Machine-learning estimates for possibly hypothetical materials (not first-principles results).

We ran ML-HSE06 + spin-orbit coupling on GaAs0.875P0.125/In0.375Ga0.625P on GaAs(001) (remark: this method failed a lab check) and found that its electron barrier from the first layer into the second is 0.16 eV.

When the interface of HgZnTe (Hg fraction 0.0625) with InAlAs (In fraction 0.5) on In0.75Al0.25As(001) is calculated with ML-HSE06 + spin-orbit coupling (remark: this method failed a lab check), the electron barrier from the first layer into the second is -0.81 eV.

When the interface of CdSeTe (Te fraction 0.6875) with CdSTe (Te fraction 0.9375) on Zn0.375Cd0.625Te(001) is calculated with ML-HSE06 + spin-orbit coupling (remark: this method failed a lab check), the electron barrier from the first layer into the second is 0.20 eV.

We ran ML-HSE06 + spin-orbit coupling on the interface of InGaAs (In fraction 0.9375) with Al0.75Ga0.25As0.4375Sb0.5625 on InAs0.125P0.875(110) (remark: this method failed a lab check) and found that its electron barrier from the first layer into the second is 1.08 eV.